ML-r2SCAN+U and HSE06 predicts that Mg3Ni2Mn3O8 (C222) has a static dielectric constant of 13.8.